Estimated by a model fitted to DFT

Task: estimate the ML-estimated r2SCAN+rVV10 result for the WN(0001) (P-6m2)/Fe(100) (Im-3m) interface.
Answer: work of separation 5.5 J/m^2

Task: estimate the ML-estimated r2SCAN+rVV10 result for the As(0001) (R-3m)/ScSe(100) (Fm-3m) interface.
Answer: work of separation 0.6 J/m^2

Q: What does ML-estimated r2SCAN+rVV10 give for Pnma SrIn2O4(100) on R-3 ScCl3(0001)?
A: The work of separation is 0.3 J/m^2.

Task: estimate the ML-estimated r2SCAN+rVV10 result for the CuBSe2(110) (I-42d)/Li2Se(111) (Fm-3m) interface.
Answer: work of separation 0.3 J/m^2

Q: What does ML-estimated r2SCAN+rVV10 give for the AlAs(111)B (F-43m)/CaMg2Sb2(0001) (P-3m1) interface?
A: The work of separation is 1.3 J/m^2.

Task: estimate the ML-estimated r2SCAN+rVV10 result for the In(001) (I4/mmm)/YH2(111) (Fm-3m) interface.
Answer: work of separation 1.2 J/m^2

Task: estimate the ML-estimated r2SCAN+rVV10 result for the Co(0001) (P63/mmc)/V3Ge(110) (Pm-3n) interface.
Answer: work of separation 4.7 J/m^2

Task: estimate the ML-estimated r2SCAN+rVV10 result for the Cu(110) (Fm-3m)/LaTe(100) (Fm-3m) interface.
Answer: work of separation 1.7 J/m^2

Task: estimate the ML-estimated r2SCAN+rVV10 result for the YZn(110) (Pm-3m)/V(100) (Im-3m) interface.
Answer: work of separation 3.1 J/m^2

Q: What does ML-estimated r2SCAN+rVV10 give for CuPd(110) on YSi(010) (CrB structure) (remark: this method has passed no lab check, and failed one on pairs that react)?
A: The work of separation is 3.2 J/m^2.

Q: What does ML-estimated r2SCAN+rVV10 give for the NbIr(100) (P4/mmm)/AlGaN2(100) (Pmc21) [wurtzite (11-20)] interface (remark: this method failed a lab check: work of separation)?
A: The work of separation is 3.1 J/m^2.

Task: estimate the ML-estimated r2SCAN+rVV10 result for the Ir3Si4(100) (Pnma)/Bi2GeO5(100) (Cmc21) interface (remark: this method failed a lab check: work of separation).
Answer: work of separation 2.5 J/m^2

Task: estimate the ML-estimated r2SCAN+rVV10 result for P-3m1 Hf2N2S(0001) on R-3m GeSb2Te4(0001).
Answer: work of separation 0.3 J/m^2

Task: estimate the ML-estimated r2SCAN+rVV10 result for the PtIn2(111) (Fm-3m)/Gd2BiO2(101) (I4/mmm) interface.
Answer: work of separation 1 J/m^2

Q: What does ML-estimated r2SCAN+rVV10 give for the W(110) (Im-3m)/Na3OCl(110) (Pm-3m) interface (remark: this method failed a lab check: work of separation)?
A: The work of separation is 0.5 J/m^2.

Q: What does ML-estimated r2SCAN+rVV10 give for Fm-3m Ag(111) on P6322 Ni3N(0001)?
A: The work of separation is 3 J/m^2.

Q: What does ML-estimated r2SCAN+rVV10 give for I4/mcm Fe2B(101) on P-6m2 MoC(10-10)?
A: The work of separation is 4.6 J/m^2.

Q: What does ML-estimated r2SCAN+rVV10 give for P6/mmm ScB2(11-20) on I41/a SrMoO4(001) (remark: this method failed a lab check: work of separation)?
A: The work of separation is 1.4 J/m^2.

Task: estimate the ML-estimated r2SCAN+rVV10 result for the Ba2Bi2O5(10-1) (P21/c)/GaSb(111)B (F-43m) interface.
Answer: work of separation 0.9 J/m^2

Task: estimate the ML-estimated r2SCAN+rVV10 result for Pmmn TaNi3(100) on R-3m Bi4Te3(10-14) (remark: this method failed a lab check: work of separation).
Answer: work of separation 2.4 J/m^2

Q: What does ML-estimated r2SCAN+rVV10 give for the FePt(001) (P4/mmm)/SrSnO3(001) (Pnma) interface (remark: this method failed a lab check: work of separation)?
A: The work of separation is 2.6 J/m^2.

Q: What does ML-estimated r2SCAN+rVV10 give for the YIr2(100) (Fd-3m)/TlBiS2(10-14) (R-3m) interface (remark: this method failed a lab check: work of separation)?
A: The work of separation is 2 J/m^2.

Task: estimate the ML-estimated r2SCAN+rVV10 result for the CuAu3(111) (Pm-3m)/Pt(111) (Fm-3m) interface.
Answer: work of separation 3.3 J/m^2

Task: estimate the ML-estimated r2SCAN+rVV10 result for the Sn(100) (I41/amd)/TaP(101) (I41md) interface.
Answer: work of separation 2 J/m^2

Task: estimate the ML-estimated r2SCAN+rVV10 result for R-3m CuGaO2(01-12) on I4/mmm Cs2HgO2(001).
Answer: work of separation 0.4 J/m^2

Task: estimate the ML-estimated r2SCAN+rVV10 result for Cmcm Zr3AlN(001) on Fm-3m SrF2(110) (remark: this method failed a lab check: work of separation).
Answer: work of separation 0.9 J/m^2

Task: estimate the ML-estimated r2SCAN+rVV10 result for the La2BiO2(103) (I4/mmm)/InSb(110) (F-43m) interface (remark: this method failed a lab check: work of separation).
Answer: work of separation 0.6 J/m^2

Q: What does ML-estimated r2SCAN+rVV10 give for the Tm(0001) (P63/mmc)/RuAs2(010) (Pnnm) interface (remark: this method failed a lab check: work of separation)?
A: The work of separation is 3.5 J/m^2.

Q: What does ML-estimated r2SCAN+rVV10 give for the Re(0001) (P63/mmc)/YB4(100) (P4/mbm) interface?
A: The work of separation is 3 J/m^2.

Q: What does ML-estimated r2SCAN+rVV10 give for the Te2SO7(010) (Pmn21)/CaMg2Sb2(10-11) (P-3m1) interface?
A: The work of separation is 0.4 J/m^2.

Q: What does ML-estimated r2SCAN+rVV10 give for the TaN(10-11) (P-62m)/ZnS(100) (F-43m) interface (remark: this method failed a lab check: work of separation)?
A: The work of separation is 1.3 J/m^2.

Q: What does ML-estimated r2SCAN+rVV10 give for Fm-3m KH(110) on I4mm BaSrTi2O6(100) [perovskite (110)]?
A: The work of separation is 0.8 J/m^2.